A fitted model's guesses (not simulated directly).

Q: What does ML-r²SCAN + spin-orbit coupling give for CaSn2Br6 (R-3m)?
A: The spin splitting ΔE_VB is 0.00 meV.